Estimates, from a fitted model

Columns: ML-estimated bandgap [eV]; ML-estimated elastic modulus [GPa]; ML-estimated bulk modulus B [GPa]; ML-estimated melting point T_m [kelvin]; ML-estimated thermal conductivity [W/(m K)]
CoH4N2 3.2 48.4 30.3 646 4.04
Li2ZrTeS6 (R3) 1.9 52 36.0 1008 1.43
Sr2TiPbO6 2.5 182 143 1977 2.62
TlHgAsSe3 1.6 25.8 23.3 654 0.355
Gd(AgS)3 1.8 52 61 1283 0.476
Rb2BaNb2S11 2.1 30.3 19.8 1036 0.84
K0.15Rb0.85Bi4F13 4.7 55 41.7 889 0.71
KRb2YbCl6 3.7 25.3 19.1 1035 1.03
CsLa0.8Gd0.2SiS4 3.9 34.7 27.2 1403 0.83
K2TiAg2O4 2.9 46.6 46.2 1152 1.10
KSe 1.7 22.5 18.3 876 1.10
HSn2N3 2.0 168 113 1321 20.9
Tb6Tl2GeAs2S15 2.1 71 58 1343 0.77
Gd3Mn2Al4Cl3O11 4.5 124 104 1778 2.46
Sr2HfCu4Se6 1.6 60 47.8 1319 0.64
AlGeTe3 1.2 40.8 34.0 905 1.05
KAg5Te3 0.60 29.5 36.1 1050 0.210
AlGaSb2 1.2 77 57 1034 17.8
TiCo0.5Ni0.5O3 2.3 206 179 1777 3.63
Ba2GaAlTe5 1.3 39.3 28.7 1252 0.69
Lu0.6Er0.4VO4 (No. 141) 3.7 144 140 2004 6.6
Be2BiAg5Se4S8 1.2 36.6 38.6 874 0.57
Rb3SnTe3 1.7 18.2 12.9 907 0.53
Nd3S(ClO2)3 5.4 85 82 1475 1.53
PbSc0.03Te0.97 0.34 59 40.9 1189 1.83
VCr4NF4 1.1 141 115 1523 2.94
Yb1.92Pr0.08Ir2O7 0.54 193 210 1946 4.18
CaCu4P2O10 2.7 121 95 1466 2.60
CuBiSF2 1.5 70 65 966 0.92
Rb3LuGe3O9 (No. 31) 4.9 74 54 1448 1.95
AlAs0.4P0.6 2.2 117 84 2173 29.2
CrBi2I1.88Br0.12O11 2.5 55 48.7 878 1.02